ML-r2SCAN+rVV10 predicts that GaSeI in Pnma, #62 has a bulk modulus B0 of 19.3 GPa.
ML-r²SCAN gives ordered Ni2Sn0.5Ge0.5 in I4/mcm, #140 a bulk modulus B0 of 173 GPa.
ML-r2SCAN+rVV10 predicts that TlYO2(OH)2 in P1, #1 has a bulk modulus B0 of 106 GPa.
ML-r2SCAN+U gives Na2MnSiO4 in Pc, #7 a bulk modulus B0 of 77 GPa.
ML-r²SCAN predicts that YCr4N6 in Cmcm, #63 has a bulk modulus B0 of 231 GPa.
ML-r2SCAN+D4 gives NbSiBr in C2/m a bulk modulus B0 of 38.9 GPa.
ML-r²SCAN predicts that CoGeSn in I4/mmm, #139 has a bulk modulus B0 of 110 GPa.
ML-r²SCAN gives CsMo2O6 in Pmma, #51 a bulk modulus B0 of 114 GPa.
ML-PBEsol predicts that Y3Pt2Si3 in Cmcm has a bulk modulus B0 of 121 GPa.
ML-r²SCAN gives Ba2Rh3 in Cmce, #64 a bulk modulus B0 of 65 GPa.
ML-r²SCAN predicts that YCoIn5 in P4/mmm, #123 has a bulk modulus B0 of 73 GPa.
ML-r2SCAN+rVV10 gives TlAgTe2 in P4/nmm, #129 a bulk modulus B0 of 35.1 GPa.
ML-r2SCAN+rVV10 predicts that Yb3P in R-3m, #166 has a bulk modulus B0 of 35.6 GPa.
ML-r²SCAN gives Ag3TaO4 in P21/c, #14 a bulk modulus B0 of 87 GPa.
ML-r²SCAN predicts that YZr2Ga in P4/mmm, #123 has a bulk modulus B0 of 80 GPa.
ML-r2SCAN+rVV10 gives NaAcTe2 in R-3m, #166 a bulk modulus B0 of 28.9 GPa.